## ordered Ba2CoBr0.25Cl0.75O3 (P-1)
ML-r2SCAN+U and HSE06 results
ε∞: 3.86

## Bi4B2S9 (P-3c1), (0001) surface plane, from the bulk band edges
ML-HSE06 hybrid DFT results
ionization energy: 4.96 eV